# Predictions of a model fitted to DFT for known or invented materials

With ML-DFT-r2SCAN, we obtain for Ba16Cd15O16Se16Tc (P1) an estimated Eg of 1.10 eV.

With ML-DFT-r2SCAN, we obtain for NiRh4Sn4Sr2 (Cmm2) an estimated Eg of 0.00 eV.